Ba0.5Pb0.5HfO3/Sr0.5Ca0.5Hf0.5Sn0.5O3 heterojunction on KTa0.5Nb0.5O3(001) | an ML model of a dielectric-dependent hybrid + spin-orbit coupling (remark: this method failed a lab check) | conduction band offset of Sr0.5Ca0.5Hf0.5Sn0.5O3 with respect to Ba0.5Pb0.5HfO3: 1.81 eV